Estimates for ideal, clean interfaces

## Ti$_2$AlC(0001) [P6$_3$/mmc]/VB(001) [Cmcm] interface
surrogate r²SCAN+rVV10 results
work of separation per unit area: 4.92 J m⁻²

## Ti$_2$AlC(0001) [P6$_3$/mmc]/KLaO$_2$(10$\bar{1}$4) [R$\bar{3}$m] interface
surrogate r²SCAN+rVV10 results
remark: this method failed a lab check: work of separation
work of separation per unit area: 1.36 J m⁻²

## Pm-3m TbZn(110) on P63/mmc Pt2Si3(0001)
surrogate r²SCAN+rVV10 results
work of separation per unit area: 2.92 J m⁻²

## I-42d CdSnAs2(110) on Aea2 Si2CN4(100)
surrogate r²SCAN+rVV10 results
work of separation per unit area: 0.81 J m⁻²

## CuAl$_2$(110) [I4/mcm]/YP(100) [Fm$\bar{3}$m] interface
surrogate r²SCAN+rVV10 results
work of separation per unit area: 1.6 J m⁻²

## TaTe$_4$(100) [P4/mcc]/NiS(10$\bar{1}$1) [R3m] interface
surrogate r²SCAN+rVV10 results
work of separation per unit area: 0.52 J m⁻²

## Ni$_3$Se$_2$(01$\bar{1}$2) [R32]/KYS$_2$(10$\bar{1}$4) [R$\bar{3}$m] interface
surrogate r²SCAN+rVV10 results
remark: this method failed a lab check: work of separation
work of separation per unit area: 0.42 J m⁻²

## NiCl$_2$(0001) [R$\bar{3}$m]/InSb(111)A [F$\bar{4}$3m] interface
surrogate r²SCAN+rVV10 results
work of separation per unit area: 0.28 J m⁻²

## CuAlO$_2$(01$\bar{1}$2) [R$\bar{3}$m]/BaSnO$_3$(110) [Pm$\bar{3}$m] interface
surrogate r²SCAN+rVV10 results
work of separation per unit area: 1.65 J m⁻²

## RbN$_3$(001) [I4/mcm]/GeTe(11$\bar{2}$0) [R3m] interface
surrogate r²SCAN+rVV10 results
work of separation per unit area: 0.32 J m⁻²

## interface between Sr(001) and B-terminated aluminium diboride-structured ScB$_2$(11$\bar{2}$1)
surrogate r²SCAN+rVV10 results
remark: this method has passed no lab check, and failed one on pairs that react
interface separation energy: 2.3 J m⁻²

## Gd$_2$BiO$_2$(103) [I4/mmm]/Ag(100) [Fm$\bar{3}$m] interface
surrogate r²SCAN+rVV10 results
work of separation per unit area: 1.13 J m⁻²